Compound & Space group & Case & Functional & Work function [eV] \\
\hline
La₂Tb₃Sn₅Rh₅ & P6̄2m, #189 & (101̄0) slab & ML-DFT (r2SCAN) & 3.46 \\
MgPd4Zn3 & P4/mmm & (112) surface & ML-DFT (r2SCAN) & 4.47 \\